Calculated results with some random noise added

| crystal | symmetry | system | theory | remark | result |
|---|---|---|---|---|---|
| hafnon, HfSiO4 | - | P on Si's site next to Si on Hf's site | approximate HSE06 | P_Si–Si_Hf(-4) may not be converged; the host may rearrange around P_Si–Si_Hf(-4) | ε(-1/-4) referenced to the valence band edge 5.91 eV |
| baddeleyite (ZrO2) | - | single Si atom replacing Zr and Si at a site normally held by Zr on neighbouring sites | approximate HSE06 | some electrons of Si_Zr–Si_Zr(-2) may be the host's own | thermodynamic charge transition level (0/-2) from the valence band 4.34 eV |
| Hf0.5Zr0.5O2 in hafnia's polar orthorhombic form, with Hf and Zr in alternate (001) planes | - | one Ga atom in place of a host Hf atom in the first coordination shell of substitutional Ga on the Hf site | approximate HSE06 | some electrons of Ga_Hf–Ga_Hf(-4) may be the host's own | ε(-2/-4) above the valence band maximum 5.2 eV |
| baddeleyite-type HfO2 | - | scandium in place of one hafnium atom paired with a vacant oxygen site | approximate HSE06 | - | association energy for Sc_Hf(-1) + v_O(+1) → Sc_Hf–v_O(0) 0.63 eV |
| 4H-SiC | P63mc | Be substituting for Si and the Sc_Si substitutional defect side by side | approximate HSE06 | Be_Si–Sc_Si can rearrange into a lower defect | binding energy, neutral complex from neutral partners 1.01 eV |
| MgO | - | interstitial H atoms, q = -1, rock-salt | approximate HSE06 | - | hopping barrier for long-range diffusion (in all three dimensions) 0.85 eV |
| zinc-blende InP | - | Mg occupying one In site and a vacancy left by a missing In atom on neighbouring sites | approximate HSE06 | Mg_In–v_In(0) can rearrange into a lower defect; the host may rearrange around Mg_In–v_In(0); Mg_In–v_In can rearrange into a lower defect; v_In(0) can rearrange into a lower defect; the host may rearrange around v_In(0); v_In can rearrange into a lower defect | binding energy (positive if they attract) (Mg_In(-1) + v_In(0) + h⁺ → Mg_In–v_In(0)) 1.94 eV |
| β-Ga2O3 | - | Si on Ga's site next to a vacancy of Ga | approximate HSE06 | Si_Ga–v_Ga(+2) can rearrange into a lower defect; the host may rearrange around Si_Ga–v_Ga(+2); Si_Ga–v_Ga can rearrange into a lower defect; v_Ga(+2) can rearrange into a lower defect; the host may rearrange around v_Ga(+2); v_Ga can rearrange into a lower defect | binding energy for E_F pinned at the host's own trapped hole's level -0.37 eV |
| ZrSiO4 | I41/amd | V_O-V_O pair | approximate HSE06 | - | binding energy at E_F = mid-gap 1.14 eV |
| rutile SnO2 | P42/mnm | first-neighbour pair formed by one Zn atom in place of a host Sn atom and substitutional Al on the Sn site | approximate HSE06 | - | E(-2/-3) − E_VBM 1.8 eV |
| rhombohedral LaAlO3 | R-3c | vacancy of La next to a vacancy of O | approximate HSE06 | - | binding energy (attraction positive) for v_La(0) + v_O(+2) → v_La–v_O(+2) 0.22 eV |
| SiGe, ordered as zinc blende (the real alloy is random) | - | Cu interstitial in charge state +1 | approximate r2SCAN | The lowest form's or the saddle's largest moves, in the smaller cell and then in HSE06, add up to over 0.8 Å, so HSE06's value is less sure | rate-limiting migration barrier (in all three dimensions) 0.33 eV |